{"compound": "calcium carbonate (CaCO3)", "space_group": "P321", "system": "(30-32)-oriented surface, from the bulk band edges", "method": "ML-r²SCAN", "ionization potential [eV]": 6.6}
{"compound": "(0 0 1) O5 Se2 Sn1 surface", "space_group": "C2/c", "system": "from the bulk band edges", "method": "ML-HSE06", "ionization potential [eV]": 6.3}
{"compound": "(1 0 0) Gd1 Lu1 O3 surface", "space_group": "Pnma", "system": "from the bulk band edges", "method": "ML-r²SCAN", "ionization potential [eV]": 5.8}
{"compound": "(1 0 -1) Al2 S1 Te2 surface", "space_group": "Cc", "system": "from the bulk band edges", "method": "ML-HSE06", "ionization potential [eV]": 6.4}
{"compound": "(11-20) Ba11 O23 W4 surface", "space_group": "P63/mcm", "system": "from the bulk band edges", "method": "ML-HSE06", "ionization potential [eV]": 4.4}
{"compound": "(1 1 0) F8 Mg2 Ni1 Pb1 surface", "space_group": "Cmmm", "system": "from the bulk band edges", "method": "ML-HSE06", "ionization potential [eV]": 8.1}
{"compound": "(0 1 0) Hg1 Se2 Zn1 surface", "space_group": "Pmc21", "system": "from the bulk band edges", "method": "ML-r²SCAN", "ionization potential [eV]": 5.6}
{"compound": "Si2As2O7", "space_group": "P-1", "system": "(001) surface, from the bulk band edges", "method": "ML-r²SCAN", "ionization potential [eV]": 6.9}
{"compound": "(10-110) Ba1 Ge2 N2 O2 surface", "space_group": "R-3c", "system": "from the bulk band edges", "method": "ML-r²SCAN", "ionization potential [eV]": 5.7}
{"compound": "(1 0 0) La1 Si1 Te3 surface", "space_group": "Pna21", "system": "from the bulk band edges", "method": "ML-r²SCAN", "ionization potential [eV]": 5.1}
{"compound": "(1 1 1) Mg2 O4 Pb1 surface", "space_group": "Cmmm", "system": "from the bulk band edges", "method": "ML-r²SCAN", "ionization potential [eV]": 6.7}
{"compound": "(1 0 2) Cd1 Li2 O4 Si1 surface", "space_group": "I-42m", "system": "from the bulk band edges", "method": "ML-HSE06", "ionization potential [eV]": 7.3}
{"compound": "SnS3", "space_group": "P-421m", "system": "(100) surface, from the bulk band edges", "method": "ML-r2SCAN+rVV10", "ionization potential [eV]": 5.9}
{"compound": "(0 1 1) Ag1 Rh1 S4 Sn1 surface", "space_group": "Imma", "system": "from the bulk band edges", "method": "ML-HSE06", "ionization potential [eV]": 5.6}
{"compound": "(1 0 2) F1 O3 Sb1 Se1 surface", "space_group": "P21/m", "system": "from the bulk band edges", "method": "ML-HSE06", "ionization potential [eV]": 7.0}
{"compound": "strontium trisulfide (SrS3)", "space_group": "P-421m", "system": "(2 0 1)-oriented surface, from the bulk band edges", "method": "ML-HSE06", "ionization potential [eV]": 5.5}
{"compound": "PdAs2", "space_group": "C2/c", "system": "(001) surface, from the bulk band edges", "method": "ML-r²SCAN", "ionization potential [eV]": 5.1}
{"compound": "(01-18) Al2 Ca1 N2 surface", "space_group": "R-3m", "system": "from the bulk band edges", "method": "ML-HSE06", "ionization potential [eV]": 3.1}
{"compound": "magnesium metasilicate (MgSiO3)", "space_group": "Cmcm", "system": "(0 0 1)-oriented surface, from the bulk band edges", "method": "ML-r²SCAN", "ionization potential [eV]": 7.8}
{"compound": "(1 0 0) As1 K2 O5 Sc1 Ti1 surface", "space_group": "Pmm2", "system": "from the bulk band edges", "method": "ML-HSE06", "ionization potential [eV]": 3.7}
{"compound": "(1 1 2) As1 O1 Tm1 Zn1 surface", "space_group": "P4/nmm", "system": "from the bulk band edges", "method": "ML-HSE06", "remark": "4f levels left out", "ionization potential [eV]": 4.4}
{"compound": "(10-14) Ag1 F3 Mg1 surface", "space_group": "R-3c", "system": "from the bulk band edges", "method": "ML-r²SCAN", "ionization potential [eV]": 7.0}
{"compound": "Sc3InS6", "space_group": "Cmc21", "system": "(100) surface, from the bulk band edges", "method": "ML-r²SCAN", "ionization potential [eV]": 6.2}
{"compound": "(10-11) Lu1 Rb1 Se2 surface", "space_group": "R-3m", "system": "from the bulk band edges", "method": "ML-r2SCAN+rVV10", "ionization potential [eV]": 4.3}